Estimates, from a fitted model

ML-estimated high-frequency dielectric constant:
GeC (germanium carbide) = 7.3
AgH (silver monohydride) = 7.6
C2/c TlGaO₂ = 4.52
Pb₁.₈₃Zn₀.₁Nb₁.₉O₆.₃₉ = 5.8
HfMg₃S₅ = 5.5
Sr2InGaO5 = 3.55
Sr₂Mg₂Sb₁₂O₂₂ = 4.18
Nd₂Co₂TeO₈ = 4.10
Sr₂La₅ClO₉ = 3.99
Co₀.₈Zn₀.₂Sb₂O₄ = 4.41
Cs₂LiNbSe₄ = 4.14
P21/c Ca4GaSnN5 = 5.4
Tb2Ti2RuO9 = 5.2
Y2Se3 = 6.4
BaAlO₂ = 3.69